Surrogate-model predictions

* 4H-SiC [P63mc], Pd on C's site next to Sb on Si's site: ML-predicted HSE E_bind for Fermi energy at the conduction band edge (isolated defects minus complex) 1.35 eV
* monoclinic ZrO2, Ba_Zr-Mg_Zr pair: ML-HSE (remark: shallow levels aren't counted) trap level Et − Ev (2−/4−) 2.48 eV
* diamond-cubic Ge, Al_Ge-Br_Ge pair: estimated HSE E_bind for (Al_Ge–Br_Ge)^0 from Al_Ge^- + Br_Ge^+ (isolated defects minus complex) 1.03 eV
* c-In2O3, W_In-W_In pair: surrogate HSE E_bind for (W_In–W_In)^4+ from W_In^3+ + W_In^3+ + 2 e⁻ (isolated defects minus complex) -0.97 eV
* B1 MgO, Cd_Mg-Ga_O pair: ML-HSE (remark: shallow levels aren't counted) trap level Et − Ev (0/−) 3.81 eV
* low quartz (SiO2), V_Si-F_i pair: ML-predicted HSE E_bind for (V_Si–F_i)^0 from V_Si^0 + F_i^0 (isolated defects minus complex) 2.23 eV
* diamond cubic Si, N_Si-Be_i pair: ML-estimated HSE (remark: shallow levels aren't counted) trap level Et − Ev (+/−) 1.02 eV
* C54 TiSi2, diffusion of Ti-site O via Ti vacancies: ML-estimated r²SCAN migration barrier 4 eV